Machine-learning estimates, not calculations

the tetragonal K₂UO₄(001)/cubic NaF(100) interface was studied in ML-estimated r2SCAN+rVV10, where its ideal work of separation (W_sep) equals 0.29 J/m².

Within ML-estimated r2SCAN+rVV10, Pm-3m TiRu(100) on I-42d ZnSiAs2(100) (remark: this method failed a lab check: work of separation) is found to have an ideal work of separation (W_sep) of 2.93 J/m².

Pm-3m BaNbO3(100) on F-43m DyNiSb(100) was studied in ML-estimated r2SCAN+rVV10 (remark: this method failed a lab check: work of separation), where its ideal work of separation (W_sep) equals 1.86 J/m².

the cubic ScPt₃(110)/tetragonal TaAs(103) interface was studied in ML-estimated r2SCAN+rVV10, where its ideal work of separation (W_sep) equals 3.18 J/m².

Pm-3m LuMg(100) on I41/amd HfSiO4(101) was studied in ML-estimated r2SCAN+rVV10 (remark: this method failed a lab check: work of separation), where its ideal work of separation (W_sep) equals 2.28 J/m².

the cubic LuS(100)/tetragonal NbIr(110) interface was studied in ML-estimated r2SCAN+rVV10, where its ideal work of separation (W_sep) equals 2.42 J/m².

Within ML-estimated r2SCAN+rVV10, the cubic TaIr₃(111)/hexagonal MnAs(101̄0) interface is found to have an ideal work of separation (W_sep) of 2.91 J/m².

Within ML-estimated r2SCAN+rVV10, the orthorhombic NiB(110)/orthorhombic RuB₂(100) interface is found to have an ideal work of separation (W_sep) of 3.94 J/m².

the tetragonal TiAl(101)/cubic BP(111)A interface was studied in ML-estimated r2SCAN+rVV10 (remark: this method failed a lab check: work of separation), where its ideal work of separation (W_sep) equals 3.22 J/m².

the hexagonal NiSb(101̄1)/hexagonal AuSn(0001) interface was studied in ML-estimated r2SCAN+rVV10, where its ideal work of separation (W_sep) equals 2.07 J/m².

Within ML-estimated r2SCAN+rVV10, the cubic HfW₂(111)/tetragonal TiAl₃(001) interface is found to have an ideal work of separation (W_sep) of 4.99 J/m².

Within ML-estimated r2SCAN+rVV10, the tetragonal CoSn₂(101)/trigonal Ta₂N(101̄0) interface is found to have an ideal work of separation (W_sep) of 2.67 J/m².

the hexagonal Ru(101̄1)/cubic HfB₁₂(111) interface was studied in ML-estimated r2SCAN+rVV10, where its ideal work of separation (W_sep) equals 5.96 J/m².

Within ML-estimated r2SCAN+rVV10, Pt3Sn(111) on ZrO2(101) (tetragonal zirconia structure) (remark: this method failed a lab check: a work of adhesion's change between two substrates) is found to have a separation work of 0.93 J/m².

Within ML-estimated r2SCAN+rVV10, P-31c Ti3O(10-10) on P2/c InTaO4(010) (remark: this method failed a lab check: work of separation) is found to have an ideal work of separation (W_sep) of 3.31 J/m².

the monoclinic Nb₆C₅(021)/trigonal Ac₂O₃(0001) interface was studied in ML-estimated r2SCAN+rVV10 (remark: this method failed a lab check: work of separation), where its ideal work of separation (W_sep) equals 1.72 J/m².